PdH/SiGe (001) stack by ML-r²SCAN with HSE06 band edges (remark: this method failed a lab check) → Schottky barrier to the conduction band 0.74 eV
TaNi3 on BP(110) by ML-r²SCAN with HSE06 band edges (remark: this method failed a lab check) → Schottky barrier to the conduction band 1.36 eV
MgAu/6H-SiC (0001) stack by ML-r²SCAN with HSE06 band edges (remark: this method failed a lab check) → Schottky barrier to the conduction band 1.21 eV
Nb3Ge/GaN (10-10) stack by ML-r²SCAN with HSE06 band edges (remark: this method failed a lab check) → Schottky barrier to the conduction band 0.90 eV
NbAu2/6H-SiC (0001) stack by ML-r²SCAN with HSE06 band edges (remark: this method failed a lab check) → Schottky barrier to the conduction band 1.23 eV
NbCr2/BeTe (001) stack by ML-r²SCAN with HSE06 band edges (remark: this method failed a lab check) → Schottky barrier to the conduction band 1.89 eV
NbNi3 on AlN(000-1) by ML-r²SCAN with HSE06 band edges (remark: this method failed a lab check) → Schottky barrier to the conduction band 2.55 eV
PdCu/4H-SiC (0001) stack by ML-r²SCAN with HSE06 band edges (remark: this method failed a lab check) → Schottky barrier to the conduction band 1.57 eV
ErSi/ZnO (10-10) stack by ML-r²SCAN with HSE06 band edges (remark: this method failed a lab check; 4f levels left out) → Schottky barrier to the conduction band -0.31 eV
IrGa/CdSe (0001) stack by ML-r²SCAN with HSE06 band edges (remark: this method failed a lab check) → Schottky barrier to the conduction band -0.07 eV
PdBi2/H-terminated diamond (111) stack by ML-r²SCAN with HSE06 band edges (remark: this method failed a lab check) → Schottky barrier to the conduction band 4.79 eV
La5Si3 on ZnO(10-10) by ML-r²SCAN with HSE06 band edges (remark: this method failed a lab check) → Schottky barrier to the conduction band -0.30 eV
Pd3Sn on ZnTe(110) by ML-r²SCAN with HSE06 band edges (remark: this method failed a lab check) → Schottky barrier to the conduction band 1.18 eV
RuSb/GaSb (001) stack by ML-r²SCAN with HSE06 band edges (remark: this method failed a lab check) → Schottky barrier to the conduction band 0.46 eV
ScRh3/ZnO (10-10) stack by ML-r²SCAN with HSE06 band edges (remark: this method failed a lab check) → Schottky barrier to the conduction band -0.28 eV
TiTe/SiGe (001) stack by ML-r²SCAN with HSE06 band edges (remark: this method failed a lab check) → Schottky barrier to the conduction band 0.58 eV
HfZn2/3C-SiC (001) stack by ML-r²SCAN with HSE06 band edges (remark: this method failed a lab check) → Schottky barrier to the conduction band 0.39 eV
Nb3Ir on AlN(0001) by ML-r²SCAN with HSE06 band edges (remark: this method failed a lab check) → Schottky barrier to the conduction band 2.68 eV
Ta3Sb/GaN (000-1) stack by ML-r²SCAN with HSE06 band edges (remark: this method failed a lab check) → Schottky barrier to the conduction band 0.76 eV
Ca5Ge3/Si (110) stack by ML-r²SCAN with HSE06 band edges (remark: this method failed a lab check) → Schottky barrier to the conduction band 0.60 eV
TaSn2 on Si(110) by ML-r²SCAN with HSE06 band edges (remark: this method failed a lab check) → Schottky barrier to the conduction band 0.53 eV
TiSi2 on H-terminated diamond(111) by ML-r²SCAN with HSE06 band edges (remark: this method failed a lab check) → Schottky barrier to the conduction band 4.78 eV
HfIr3 on 6H-SiC(0001) by ML-r²SCAN with HSE06 band edges (remark: this method failed a lab check) → Schottky barrier to the conduction band 1.18 eV
NbIr/Ge (111) stack by ML-r²SCAN with HSE06 band edges (remark: this method failed a lab check) → Schottky barrier to the conduction band 0.56 eV